Machine-learning estimates, not calculations

* θ-Al2O3, complex of gallium substituting for oxygen and lithium in place of one aluminum atom: estimated HSE06 binding energy (positive if they attract) (Fermi level at the valence band's top) 3.99 eV
* silicon, extra, interstitial N atom beside a Mn atom at an interstitial site: ML-estimated HSE06 complex binding energy, Mn_i(+1) + N_i(0) → Mn_i–N_i(+1) 2.12 eV
* β-Ga2O3, Ca substituting for Ga next to interstitial Co: estimated HSE06 binding energy of the pair in charge state +2 0.56 eV
* monoclinic HfO2 (P21/c), Lu on the Hf site next to a V_Hf vacancy: ML-estimated HSE06 binding energy evaluated at the host's own trapped hole's level 0.09 eV
* h-BN (P63/mmc), Sb on B's site next to Si on B's site: estimated HSE06 binding energy with pair and constituents neutral 0.69 eV
* 4H-carborundum, defect pair of gallium incorporated on the carbon sublattice and vanadium incorporated on the silicon sublattice: ML-predicted hybrid DFT (HSE06) pair binding energy (energy released on pairing) for n-type limit, E<sub>F</sub> = E<sub>c</sub> -0.29 eV